Estimated by a model fitted to DFT

compound; theory; remark; interfacial work of separation [J m⁻²]
SiTe2 (10-10) [P-3m1] grown on Na4OI2 (001) [I4/mmm]; ML-estimated r²SCAN+rVV10; this method failed a lab check: work of separation; 0.18
SrSe (100) [Fm-3m] grown on GeTe (110) [Fm-3m]; ML-estimated r²SCAN+rVV10; -; 0.38
Fm-3m MgSe(100) on P4/nmm BiOF(001); ML-estimated r²SCAN+rVV10; -; 1.13
NiAl (110)/MoC (10−11) (tungsten carbide type) interface; ML-estimated r²SCAN+rVV10; this method has passed no lab check, and failed one on pairs that react; 3.18
PbTiO3 (100) [P4mm] grown on Na2Se (111) [Fm-3m]; ML-estimated r²SCAN+rVV10; -; 0.93
ZrTe (10-11) [P-6m2] grown on Sc2S3 (001) [Fddd]; ML-estimated r²SCAN+rVV10; this method failed a lab check: work of separation; 1.92
PtCoO2 (0001) [R-3m] grown on MgCu2 (110) [Fd-3m]; ML-estimated r²SCAN+rVV10; -; 4.76
CoGa (110) [Pm-3m] grown on LaVO4 (010) [P2_1/c]; ML-estimated r²SCAN+rVV10; this method failed a lab check: work of separation; 0.66
Ni3N (0001) [P6_322] grown on Ca (111) [Fm-3m]; ML-estimated r²SCAN+rVV10; -; 3.24
TaIr3 (111) [Pm-3m] grown on LaMg (100) [Pm-3m]; ML-estimated r²SCAN+rVV10; -; 3.34
Ti3AlN (111) [Pm-3m] grown on AlF3 (10-11) [R-3c]; ML-estimated r²SCAN+rVV10; this method failed a lab check: work of separation; 1.43
C (111) [Fd-3m] grown on SrAu2O4 (110) [I4_1/a]; ML-estimated r²SCAN+rVV10; -; 2.79
SnSe (010) [Cmcm] grown on PbClF (001) [P4/nmm]; ML-estimated r²SCAN+rVV10; -; 0.33
NaCl (110) [Fm-3m] grown on Cu2SnS3 (010) [Cc]; ML-estimated r²SCAN+rVV10; -; 0.64
ScPt (110) [Pm-3m] grown on MgH2 (110) [P4_2/mnm]; ML-estimated r²SCAN+rVV10; this method failed a lab check: work of separation; 1.51
PdHg (110) [P4/mmm] grown on PbSe (110) [Fm-3m]; ML-estimated r²SCAN+rVV10; this method failed a lab check: work of separation; 1.15